Machine-learning estimates, not calculations

orthorhombic PdSe2(001)/hexagonal InN(11-20); ML-r²SCAN+rVV10; work of separation 0.74 J/m²
Pm-3m LaB6(111) on P-3m1 Er2O2Se(0001); ML-r²SCAN+rVV10 (remark: this method failed a lab check: work of separation); work of separation 1.16 J/m²
Fm-3m Al(100) on Cmcm YSi(001); ML-r²SCAN+rVV10; work of separation 1.69 J/m²
cubic ErAuSn(110)/cubic Mg2Si(110); ML-r²SCAN+rVV10; work of separation 2.24 J/m²
I4/m Ti5Se4(100) on P-3m1 Sm2O2S(0001); ML-r²SCAN+rVV10 (remark: this method failed a lab check: work of separation); work of separation 0.78 J/m²
hexagonal YGa2(11-20)/orthorhombic RuB2(100); ML-r²SCAN+rVV10; work of separation 2.74 J/m²
cubic YB12(111)/tetragonal MnAl(001); ML-r²SCAN+rVV10; work of separation 5.05 J/m²
cubic Pt(111)/cubic HfIr3(111); ML-r²SCAN+rVV10; work of separation 5.35 J/m²
cubic Au(100)/tetragonal InPS4(100); ML-r²SCAN+rVV10 (remark: this method failed a lab check: work of separation); work of separation 0.85 J/m²
cubic Ta(100)/hexagonal Zr(10-10); ML-r²SCAN+rVV10; work of separation 4.12 J/m²
hexagonal Ti2GaC(0001)/orthorhombic Cu3Al(001); ML-r²SCAN+rVV10; work of separation 4.1 J/m²
cubic Co(110)/cubic BaSnO3(110); ML-r²SCAN+rVV10 (remark: this method failed a lab check: work of separation); work of separation 2.1 J/m²
cubic SrZrO3(100)/tetragonal SnF4(001); ML-r²SCAN+rVV10; work of separation 0.63 J/m²
tetragonal Pd4S(001)/cubic V3Sn(110); ML-r²SCAN+rVV10; work of separation 5.68 J/m²
cubic Mg2Ge(110)/tetragonal CuInTe2(110); ML-r²SCAN+rVV10; work of separation 1.39 J/m²
rhombohedral Bi(01-12)/cubic V(110); ML-r²SCAN+rVV10; work of separation 2.66 J/m²